Surrogate-model predictions

[surrogate HSE06] h-BN (P63/mmc), Al on B's site next to Hf on B's site: E_bind (neutral pair from neutral constituents, positive = bound) = 0.66 eV